Estimates for ideal, clean interfaces

We ran surrogate r²SCAN+rVV10 on a film of YSi2(001) (I41/amd) on Na2Se(111) (Fm-3m) (remark: this method failed a lab check: work of separation) and found that its work of separation is 0.43 J/m².

We ran surrogate r²SCAN+rVV10 on a film of BaPd(010) (Cmcm) on LaZn5(0001) (P6/mmm) and found that its work of separation is 1.59 J/m².

We ran surrogate r²SCAN+rVV10 on a film of Ca(111) (Fm-3m) on CuInS2(101) (I-42d) (remark: this method failed a lab check: work of separation) and found that its work of separation is 2.22 J/m².

When a film of NbB(010) (Cmcm) on NbP(001) (I41md) is calculated with surrogate r²SCAN+rVV10, the work of separation is 4.21 J/m².

When a film of Au(111) (Fm-3m) on Al5C3N(0001) (P63/mmc) is calculated with surrogate r²SCAN+rVV10 (remark: this method failed a lab check: work of separation), the work of separation is 1.17 J/m².

When a film of Rb2TeCl6(110) (Fm-3m) on CaPtO3(110) (Cmcm) is calculated with surrogate r²SCAN+rVV10, the work of separation is 0.72 J/m².

When a film of K(110) (Im-3m) on ZrO2(001) (P42/nmc) is calculated with surrogate r²SCAN+rVV10 (remark: this method failed a lab check: work of separation), the work of separation is 0.69 J/m².

When a film of Pt2Ge(10-10) (P-62m) on TmMg(110) (Pm-3m) is calculated with surrogate r²SCAN+rVV10, the work of separation is 4.04 J/m².

We ran surrogate r²SCAN+rVV10 on a film of Nb(111) (Im-3m) on Sr2Si(010) (Pnma) (remark: this method failed a lab check: work of separation) and found that its work of separation is 2.29 J/m².

We ran surrogate r²SCAN+rVV10 on a film of NiB(111) (Cmcm) on HfGe2(010) (Cmcm) and found that its work of separation is 2.96 J/m².

When a film of Hf3Te2(001) (I4/mmm) on InN(10-10) (P63mc) is calculated with surrogate r²SCAN+rVV10 (remark: this method failed a lab check: work of separation), the work of separation is 0.59 J/m².

When a film of Ag(111) (Fm-3m) on Ti3O(10-11) (P-31c) is calculated with surrogate r²SCAN+rVV10, the work of separation is 2.84 J/m².

We ran surrogate r²SCAN+rVV10 on a film of PdCoO2(01-15) (R-3m) on MnPt(110) (P4/mmm) and found that its work of separation is 2.97 J/m².

We ran surrogate r²SCAN+rVV10 on Fm-3m CoSi2(111) on Pm-3m YB6(111) and found that its work of separation is 2.21 J/m².

We ran surrogate r²SCAN+rVV10 on a film of Ir(110) (Fm-3m) on DyH2(111) (Fm-3m) and found that its work of separation is 3.81 J/m².

We ran surrogate r²SCAN+rVV10 on a film of ZrW2(111) (Fd-3m) on LaMg(111) (Pm-3m) and found that its work of separation is 3.74 J/m².